ML-r²SCAN+rVV10 gives Ce6SnSb5 (C2/m) a plasma frequency of 1.62 eV.
ML-r²SCAN+rVV10 predicts that NaTiO3 (C2, monoclinic) has a shear modulus of 37.1 GPa.
ML-r²SCAN with HSE06 band edges predicts that Cl on O's site in Ca4P6O19 (P-1) (remark: further charges may be stable) has a transition level above valence band (+1/0) of 4.43 eV.
ML-DFT-HSE06 predicts that C12H14BrNO2 (P21, monoclinic) has an estimated band gap of 4.60 eV.
ML-DFT-r2SCAN predicts that Sc2O2Se (C2/m, monoclinic) (calculated at 300 K) has an isotopically pure lattice thermal conductivity of 9.1 W/(m K).
ML-DFT-r2SCAN gives the (221) surface plane of Ta2PdPt (Cmmm, orthorhombic) a surface energy of 2.38 J/m².
ML-DFT-r2SCAN gives the (010) surface plane of ZrCo8Si10Au3 (Ibam, orthorhombic) a surface energy of 1.28 J/m².
ML-DFT-HSE06 predicts that CsRhTe2 (P63/mmc) has an estimated band gap of 1.15 eV.
ML-DFT-r2SCAN gives a neutral lead monovacancy in PbTiO3 (P4mm, tetragonal) (Pb-rich) a formation energy of 4.27 eV.
ML-DFT-r2SCAN predicts that Sr6HoSc(BO3)6 (R-3, rhombohedral) has an electronic permittivity of 3.08.
ML-DFT-r2SCAN predicts that the HfO2/Y3Si interface, with 7 interfacial O atoms per nm² (remark: a learned potential made the glass) has a unrelaxed work of separation of 3.55 J/m².
ML-DFT-r2SCAN predicts that Te15WO32 (I-42m, tetragonal) has a formation energy of -1.13 eV per atom.